# Approximate values from a learned model for known or invented materials

| Crystal | Space group | Method | ε_2^inter(1 eV) |
|---|---|---|---|
| orthorhombic NbMoRhIr | No. 47 | ML-DFT (r2SCAN) | 22.0 |
| tetragonal Ba3Zn2Al4 | No. 140 | ML-DFT (r2SCAN) | 26.1 |
| La2RhCu2 | C2/m | ML-DFT (r2SCAN) | 33.8 |
| orthorhombic Mg6Pd5Au | No. 65 | ML-DFT (r2SCAN) | 10.1 |
| CaPtGa3 | Cmcm | ML-DFT (r2SCAN) | 36.5 |
| Pt2SbTe2 | P63/mmc | ML-DFT (r2SCAN) | 41.3 |
| La2C | P-3m1 | ML-DFT (r2SCAN) | 16.6 |
| SrNb3Y | P21/m | ML-DFT (r2SCAN) | 40.8 |
| Ca2IrAu3Ga4 | P-4m2 | ML-DFT (r2SCAN) | 42.2 |
| orthorhombic Hf2Mg12Cr2Mo3 | No. 65 | ML-DFT (r2SCAN) | 42.1 |
| orthorhombic Pd6RhGa2 | No. 25 | ML-DFT (r2SCAN) | 52.3 |
| orthorhombic Ag5Zn2Sn | No. 71 | ML-DFT (r2SCAN) | 42.2 |
| Pr6Mg2Zn13Ga3Cu9 | P-4m2 | ML-DFT (r2SCAN) | 35.4 |
| monoclinic Sc6SnAs5 | No. 12 | ML-r2SCAN+rVV10 | 16.1 |
| monoclinic Ca2Sn2Ge3 | No. 12 | ML-DFT (r2SCAN) | 23.6 |
| Nb4GeC2Bi | P-6m2 | ML-DFT (r2SCAN) | 43.0 |